Surrogate-model predictions

baddeleyite-type hafnium oxide, nickel-tin pair (NiHf–SnHf); ML-HSE06; complex binding energy (neutral defects, positive if bound): 0.15 eV
4H-silicon carbide [No. 186], nitrogen-scandium pair (NSi–ScSi); estimated HSE06; complex binding energy (EF = Ev + Eg/2, positive if bound): 1.09 eV
wurtzite GaN [P63mc], Te on N's site next to Zn on Ga's site; estimated HSE06; complex binding energy (neutral defects, positive if bound): 3.82 eV
monoclinic gallium oxide, barium-silicon pair (BaGa–SiGa); estimated HSE06; complex binding energy (neutral defects, positive if bound): 3.6 eV
diamond-cubic germanium [No. 227], tin-carbon pair (Sn_Ge–C_i); ML-estimated HSE06; complex binding energy (n-type limit, EF = Ec, positive if bound): 0.16 eV
α-Al2O3 [R-3c], Ti on Al's site next to interstitial Mn; surrogate HSE06; complex binding energy (Ti_Al^{+} + Mn_i^{+} -> (Ti_Al–Mn_i)^{2+}, positive if bound): 0.1 eV
m-zirconia, niobium-antimony pair (NbZr–SbZr); ML-HSE06; complex binding energy (Nb_Zr^{-} + Sb_Zr^{-} -> (Nb_Zr–Sb_Zr)^{2-}, positive if bound): -0.07 eV
diamond cubic silicon [No. 227], substitutional bismuth next to interstitial vanadium; estimated HSE06; complex binding energy (neutral defects, positive if bound): 0.55 eV